## AlTaO3 [P-6m2], temperature: 300
ML-r²SCAN results
r2SCAN-BTE orientationally averaged lattice thermal conductivity at room temperature in the isotopically pure limit: 48 W/m·K

## LaTe(100) on WO$_3$(001)
ML-r2SCAN+rVV10 results
remark: this method failed a lab check
W$_{sep}$: 1.99 J m-2

## Si$_{0.64}$Ta$_{0.31}$Sr$_{0.05}$O$_x$N$_y$ glass (N/(N+O) = 0.06)
ML-HSE results
remark: a learned potential made the glass
predicted E$_g$ including tail states: 4.35 eV

## Pb$_{0.5}$Ca$_{0.5}$HfO$_3$/Ca$_{0.5}$Pb$_{0.5}$Hf$_{0.25}$Ge$_{0.75}$O$_3$ heterojunction on SrTiO$_3$(001)
an ML model of a dielectric-dependent hybrid + SOC results
remark: this method failed a lab check
conduction band lineup (second layer measured from the first layer): -0.99 eV